A fitted model's guesses for real and hypothetical materials (not calculations)

We ran ML-r2SCAN with HSE06's shift on a-Al₀.₅₂Si₀.₃₅Ti₀.₁₃Ox (remark: a learned potential made the glass; this method failed a lab check) and found that its estimated E_Tauc is 4.43 eV.
We ran ML-HSE06 with spin–orbit coupling on the Zn₀.₄₃₇₅Mg₀.₅₆₂₅S₀.₆₈₇₅Te₀.₃₁₂₅/Zn₀.₅Cd₀.₅S heterojunction, strained to GaAs (001) (remark: this method failed a lab check) and found that its valence band offset of Zn₀.₄₃₇₅Mg₀.₅₆₂₅S₀.₆₈₇₅Te₀.₃₁₂₅ with respect to Zn₀.₅Cd₀.₅S is 0.87 eV.